Surrogate-model predictions

[ML-estimated r2SCAN+rVV10] bcc Na(110)/orthorhombic ZrPtGe(100) junction: interfacial work of separation = 1.6 J/m2
[ML-estimated r2SCAN+rVV10] rhombohedral NiS(11-20)/tetragonal ScPO4(100) junction (remark: this method failed a lab check: work of separation): interfacial work of separation = 0.3 J/m2
[ML-estimated r2SCAN+rVV10] fcc Pt(111)/tetragonal BaS3(001) junction (remark: this method failed a lab check: work of separation): interfacial work of separation = 1.4 J/m2
[ML-estimated r2SCAN+rVV10] tetragonal CaHI(001)/cubic InP(100) junction: interfacial work of separation = 0.3 J/m2
[ML-estimated r2SCAN+rVV10] γ′-Cu3Al(100)/orthorhombic PdSi(101) junction: interfacial work of separation = 2.6 J/m2
[ML-estimated r2SCAN+rVV10] hexagonal Re(10-11)/hexagonal Ru(0001) junction: interfacial work of separation = 5.8 J/m2
[ML-estimated r2SCAN+rVV10] Pnma SrSnO3(001) on F-43m BAs(110): interfacial work of separation = 2.1 J/m2
[ML-estimated r2SCAN+rVV10] orthorhombic InPO4(011)/tetragonal AgTcO4(001) junction: interfacial work of separation = 0.9 J/m2
[ML-estimated r2SCAN+rVV10] orthorhombic SrZrO3(001)/rhombohedral LiCoO2(10-14) junction: interfacial work of separation = 1.3 J/m2
[ML-estimated r2SCAN+rVV10] tetragonal CsN3(110)/α-Li3N(10-10) junction: interfacial work of separation = 0.3 J/m2
[ML-estimated r2SCAN+rVV10] cubic RbCaF3(110)/hexagonal LiO(10-12) junction: interfacial work of separation = 1.3 J/m2
[ML-estimated r2SCAN+rVV10] Ru(0001)/Al-terminated 211 MAX-structured Ta2AlC(0001) interface (remark: this method has passed no lab check, and failed one on pairs that react): interfacial work of separation = 4.7 J/m2
[ML-estimated r2SCAN+rVV10] 6H SiC(0001)A/trigonal SnS2(0001) junction: interfacial work of separation = 1.1 J/m2
[ML-estimated r2SCAN+rVV10] cubic FeRh(110)/β-PbF2(111) junction (remark: this method failed a lab check: work of separation): interfacial work of separation = 1.1 J/m2
[ML-estimated r2SCAN+rVV10] orthorhombic SrZnO2(100)/cubic Mg2Ge(110) junction: interfacial work of separation = 1 J/m2
[ML-estimated r2SCAN+rVV10] orthorhombic YGe3(010)/cubic YMg(110) junction: interfacial work of separation = 2.7 J/m2
[ML-estimated r2SCAN+rVV10] cubic CsCl(110)/ilmenite-type CaSnO3(01-12) junction: interfacial work of separation = 0.6 J/m2
[ML-estimated r2SCAN+rVV10] cubic HfN(100)/cubic Cu3Au(110) junction: interfacial work of separation = 2.4 J/m2
[ML-estimated r2SCAN+rVV10] orthorhombic AlInN2(010) [wurtzite (10-10)]/trigonal ZrS2(0001) junction: interfacial work of separation = 0.6 J/m2
[ML-estimated r2SCAN+rVV10] Pb(001)/SiO2(0001) (quartz type) interface (remark: this method failed a lab check: a work of adhesion's change between two substrates): interfacial work of separation = 0.3 J/m2
[ML-estimated r2SCAN+rVV10] P63/mmc Mg(10-10) on P63/mmc Ti2InN(0001): interfacial work of separation = 3 J/m2
[ML-estimated r2SCAN+rVV10] L21 Co2FeAl(111)/bcc W(110) junction: interfacial work of separation = 5.2 J/m2
[ML-estimated r2SCAN+rVV10] C2/m Ni3Sn4(001) on Pnma TiB(001): interfacial work of separation = 3.4 J/m2
[ML-estimated r2SCAN+rVV10] orthorhombic Cu3Sn(001)/hexagonal ScB2(0001) junction: interfacial work of separation = 3 J/m2